Compound  Space group  Case  Method  Remark  Result
tetragonal Ir-Pt compound IrPt2  P4/nmm  -  ML-r2SCAN+rVV10  -  bare plasma frequency ωpl 7.30 eV
orthorhombic lithium lead sulfide (Li2PbS3)  Cmc2_1  -  ML-DFT (r2SCAN)  -  average linear thermal expansion coefficient at 300 K 15.1 ×10⁻⁶ K⁻¹
hexagonal Sr-Pt-Bi compound SrPtBi  P-6m2  point defect V_{Bi}^0, bismuth-rich environment  ML-DFT (r2SCAN)  -  formation enthalpy 2.23 eV
Cs2Na3TlO6  C2/m  -  ML-DFT (r2SCAN)  -  predicted bandgap 1.62 eV
monoclinic SbTeSe4 (001) surface  P2/m  -  ML-DFT (r2SCAN)  -  surface energy γ 0.08 J/m²
orthorhombic strontium rhodium arsenide (SrRh5As2)  Immm  (121) facet  ML-DFT (r2SCAN)  -  surface energy γ 1.35 J/m²
rhombohedral iron scandium indium oxide (FeScIn2O6)  R3  evaluated at temperature T = 300 K  ML-r2SCAN+U  -  κ_lat without phonon-isotope scattering 10.3 W/m-K
triclinic RbSrCdAlS4  P1  -  ML-DFT (r2SCAN)  -  r2SCAN high-frequency relative permittivity 4.20
trigonal cobalt chromium telluride (CoCr3Te6)  P-31m  -  ML-DFT (r2SCAN)  -  formation energy -0.35 eV per atom
monolayer WSe2 on VN(100)  -  -  ML-r2SCAN+rVV10 with HSE06 band edges  this method failed a lab check  n-type SBH 0.43 eV
Ba5Cd2P4O2  C2/m  -  ML-r2SCAN+rVV10  -  hole effective mass 0.58 m_e
3C-SiC(110)–IrSn2 interface  -  -  ML-DFT (r2SCAN)  -  interfacial energy 2.11 J/m²
Ag2Al2Se3S  C2  -  ML-DFT (r2SCAN)  -  predicted bandgap 1.97 eV
hexagonal W-Al compound WAl5 (10-10) surface  P-62m  -  an ML model of the study of adsorption in HSE06 (starting from r2SCAN's structures)  -  Ead of N using HSE06 -1.19 eV
trigonal Ca-La-Mg-In compound Ca7La4Mg2In2  P3  -  ML-DFT (r2SCAN)  -  bulk modulus K 27.1 GPa
orthorhombic chromium scandium nitride (CrScN2)  Amm2  -  ML-DFT (r2SCAN)  -  shear modulus of elasticity 151 GPa
trigonal Ba3Al3TaSi2O14  P321  -  ML-r2SCAN+U and HSE06  -  εs 10.2
orthorhombic silver ruthenium cobalt fluoride (AgRuCo2F8)  Cmmm  -  ML-r2SCAN+U  -  formation energy -1.93 eV per atom
single-layer WSSe (Se side down)/Co(0001)  -  -  ML-r2SCAN+rVV10 with HSE06 band edges  this method failed a lab check  n-type SBH 0.87 eV
Sr3As2O7  Cmcm  -  ML-DFT (r2SCAN)  -  shear modulus of elasticity 45.1 GPa
Sc3Ge2SbS8  Cm  -  ML-r2SCAN+rVV10  without LO-TO splitting  ω_max(Γ) 362 1/cm
alpha-Ta  -  dilute solid solution of manganese  ML-DFT (r2SCAN)  -  enthalpy of solution from the pure element 0.27 eV
Ta2Si3As  R-3  -  ML-DFT (r2SCAN)  -  ρ(300 K) 37.3 μΩ cm
amorphous Si58C30N12 (mass density 2.489 g cm⁻³)  -  -  ML-r2SCAN+rVV10  a learned potential made the glass  elastic modulus 180 GPa